amorphous (Ta₂O₅)₀.₄₃(La₂O₃)₀.₃₂(B₂O₃)₀.₂₅ | ML-r2SCAN+rVV10 (remark: a learned potential made the glass) | formation energy: -3.2 eV per atom
amorphous Cu27Y26Zr24Sc23 oxide | ML-r2SCAN+rVV10 (remark: a learned potential made the glass) | formation energy: -3.3 eV per atom